Estimates, from a fitted model

For each compound: ML-estimated band gap [electron volts]; ML-estimated heat conductivity [W/(m K)]; ML-estimated highest phonon frequency ω_max [wavenumbers]; ML-estimated energy of formation [eV per atom]
Na₃Bi₀.₉₄Cu₀.₀₆O₄: 2.31, 2.71, 570, -1.54
PbBrCl: 3.99, 0.51, 200, -1.12
Mn0.97Fe1.0494Pr0.9306O4: 1.54, 3.41, 660, -2.55
Pr₀.₉₅Sm₀.₀₅MnO₃: 1.14, 2.93, 620, -2.97
CdI₁.₉₇Br₀.₀₃: 3.54, 0.77, 140, -0.71
InTe₀.₄₅S₀.₀₁₇₅Se₀.₃₃₂₅Tl₀.₂: 0.58, 1.07, 190, -0.38
GdN₀.₉₇C₀.₀₃: 1.28, 7.8, 330, -1.74
AlIn₄Ga₇Sb₁₁As: 0.58, 3.53, 310, -0.21
CuHgSe₂S₆: 1.60, 1.16, 430, -0.08
S₃N₁.₄I₀.₆O: 2.35, 2.02, 1300, 0.05
Cs₂BaV₄O₁₂: 2.79, 1.28, 980, -2.57
Ta₁₁(ZnO₆)₅: 3.90, 3.12, 890, -2.81
YLuFe₂O₆ (P6₃cm, #185): 1.78, 5.2, 680, -2.83
CuAl0.63Ga0.37Te2: 1.63, 3.93, 310, -0.42
InP₀.₈Sb₀.₂: 0.91, 9.1, 320, -0.29
LiTa₃(BO₃)₄: 3.22, 3.89, 1300, -2.76